Surrogate-model predictions for real and hypothetical materials (not calculations):

When B3 Na1 O9 Sr4 [Ama2] is calculated with ML-HSE, the refractive index is 1.69.

We ran ML-r2SCAN, of the electrons alone, at long wavelengths on Ba2 Hf3 O8 [P4bm] and found that its refractive index is 1.98.

When Ge4 O14 Sr3 Zn3 [P2] is calculated with ML-HSE, the refractive index is 1.74.

When Hf2 Se5 [P21/m] is calculated with ML-r²SCAN, the refractive index is 3.12.